Estimates for ideal, clean interfaces

compound  theory  remark  work of separation [J/m²]
P6_3/mmc InSe (0001)/C2/m BiSe2 (10-1)  ML-predicted r2SCAN+rVV10  -  0.21
Zr (0001) on a Ta-terminated Ta2N (0001) (ε-Fe2N structure) substrate  ML-predicted r2SCAN+rVV10  this method has passed no lab check, and failed one on pairs that react  4.51
Pm-3m SrMg (110)/Fm-3m Co2FeAl (110)  ML-predicted r2SCAN+rVV10  -  2.34
R-3m Bi(01-12) on Pm-3m TmIn3(110)  ML-predicted r2SCAN+rVV10  -  1.2
Fd-3m PrMg2 (110)/Pm-3m AuZn (110)  ML-predicted r2SCAN+rVV10  -  2.51
Im-3m Cs (110)/R-3m KLaS2 (10-11)  ML-predicted r2SCAN+rVV10  this method failed a lab check: work of separation  0.35
Pm-3m ThTe (100)/P4/mbm V3B2 (110)  ML-predicted r2SCAN+rVV10  -  4.3
Mg (0001) on a Si-terminated Ti3SiC2 (0001) (312 MAX structure) substrate  ML-predicted r2SCAN+rVV10  this method has passed no lab check, and failed one on pairs that react  1.86